| formula | symmetry | functional | remark | result |
|---|---|---|---|---|
| R3̄m Sb₂Te₃(0001) on top of Fd3̄m Ge(110), coincidence cell 2 | - | ML-r2SCAN+rVV10 with HSE06 band edges | - | valence-band edge of Sb₂Te₃ above that of Ge -0.25 eV |
| Ca₈Rh₂Pt(111̄) slab | Cm, No. 8 | ML-BEEF-vdW, on RPBE's structures | - | BEEF-vdW adsorption energy of HCOO -3.42 eV |
| La₂AuIn₇ | P4mm, No. 99 | ML-r2SCAN | - | modulus of rigidity 19.6 GPa |
| largely disordered Ta₃Ba–a-HfO₂ interface, with 2 interfacial O atoms per nm² | - | ML-r2SCAN | a learned potential made the glass | unrelaxed work of adhesion 3.11 J/m2 |